Sr2ZrN (space group Pnma) / ML-r²SCAN+rVV10 / root-mean-square Fermi velocity: 2.61 ×10⁵ m/s
ThAl$_3$ (space group #166) / ML-r²SCAN / root-mean-square Fermi velocity: 5.11 ×10⁵ m/s
Ba$_3$Sc$_2$Sn$_2$ (space group #71) / ML-r²SCAN+rVV10 / root-mean-square Fermi velocity: 2.33 ×10⁵ m/s
Sc$_2$NiPt$_3$ (space group #65) / ML-r²SCAN / root-mean-square Fermi velocity: 5.00 ×10⁵ m/s
Zr$_2$MnN$_2$ (space group #127) / ML-r²SCAN / root-mean-square Fermi velocity: 3.71 ×10⁵ m/s
Y$_3$B$_7$Cu$_2$ (space group #166) / ML-r²SCAN / root-mean-square Fermi velocity: 4.32 ×10⁵ m/s
HfMg$_2$TaTi$_2$N$_6$ (space group #160) / ML-r²SCAN / root-mean-square Fermi velocity: 4.54 ×10⁵ m/s
HoCu2In (space group Fm-3m) / ML-r²SCAN / root-mean-square Fermi velocity: 7.44 ×10⁵ m/s
La2IrIn8 (space group P4/mmm) / ML-r²SCAN / root-mean-square Fermi velocity: 6.99 ×10⁵ m/s
Nb$_5$Ga (space group #123) / ML-r²SCAN / root-mean-square Fermi velocity: 4.45 ×10⁵ m/s
Ca$_4$ZnSc (space group #123) / ML-r²SCAN+rVV10 / root-mean-square Fermi velocity: 3.47 ×10⁵ m/s
Ti$_3$BeN$_2$ (space group #63) / ML-r²SCAN / root-mean-square Fermi velocity: 3.71 ×10⁵ m/s
ZrTa$_2$ (space group #63) / ML-r²SCAN / root-mean-square Fermi velocity: 3.26 ×10⁵ m/s
Zr$_2$Rh$_3$Pd$_3$ (space group #47) / ML-r²SCAN / root-mean-square Fermi velocity: 3.90 ×10⁵ m/s
Y$_2$HfPd$_4$Ga$_3$ (space group #115) / ML-r²SCAN / root-mean-square Fermi velocity: 3.43 ×10⁵ m/s
CaPd$_2$Si$_2$ (space group #129) / ML-r²SCAN / root-mean-square Fermi velocity: 6.72 ×10⁵ m/s
WMnRuZn (space group F-43m) / ML-r²SCAN / root-mean-square Fermi velocity: 2.91 ×10⁵ m/s
CuMgIn$_4$ (space group #123) / ML-r²SCAN / root-mean-square Fermi velocity: 11.8 ×10⁵ m/s
Hf$_2$MnNi$_2$ (space group #127) / ML-r²SCAN / root-mean-square Fermi velocity: 2.68 ×10⁵ m/s
Ni$_4$Ge$_3$Si (space group #11) / ML-r²SCAN / root-mean-square Fermi velocity: 6.76 ×10⁵ m/s
In$_5$BiSe (space group #12) / ML-r²SCAN+rVV10 / root-mean-square Fermi velocity: 8.4 ×10⁵ m/s
SrNb$_2$CdNiAs$_4$Pd (space group #187) / ML-r²SCAN / root-mean-square Fermi velocity: 3.11 ×10⁵ m/s
Ni$_4$GaGe$_3$ (space group #25) / ML-r²SCAN / root-mean-square Fermi velocity: 5.93 ×10⁵ m/s
Ti$_6$PbC$_2$Se$_3$ (space group #12) / ML-r²SCAN+rVV10 / root-mean-square Fermi velocity: 2.94 ×10⁵ m/s